Output of a DFT surrogate for materials that may not exist:

With ML-r2SCAN, we obtain for TiGe₂O₆ (space group Pnnm) a static dielectric constant ε0 of 36.0.
With ML-r2SCAN, with PBEsol's ε∞, we obtain for GdTi₂₂SbO₄₈ (space group Cmm2) a static dielectric constant ε0 of 57.1.
Calculations on Ac₆CoRu₂O₁₂ (space group C2/m) with ML-r2SCAN+U and PBEsol+U yield a static dielectric constant ε0 of 28.4.
Calculations on ScAgSe₂ (space group P-42₁m) with ML-r2SCAN and r2SCAN+rVV10 yield a static dielectric constant ε0 of 22.1.
With ML-r2SCAN, we obtain for KGa₅Se₄S₄ (space group P-42m) a static dielectric constant ε0 of 9.5.
Calculations on BaLa₃ScS₇ (space group Cmmm) with ML-r2SCAN and r2SCAN+rVV10 yield a static dielectric constant ε0 of 20.7.
With ML-PBE0, we obtain for YBi₃O₆ (space group Fmm2) a static dielectric constant ε0 of 34.7.
With ML-r2SCAN, we obtain for InGa₂AlO₆ (space group Cm) a static dielectric constant ε0 of 10.3.
With ML-r2SCAN, we obtain for BNGS (space group P321) a static dielectric constant ε0 of 12.5.
Calculations on Tl₂Nb₄O₁₁ (space group P2₁/m) with ML-r2SCAN yield a static dielectric constant ε0 of 44.2.
With ML-r2SCAN+U, with HSE06's ε∞, we obtain for Y₂TiNi₂B₂PtO₁₂ (space group P1) a static dielectric constant ε0 of 13.3.
Calculations on K₂CeSi₆O₁₅ (space group C2/c) with ML-r2SCAN+U, with HSE06's ε∞ yield a static dielectric constant ε0 of 7.1.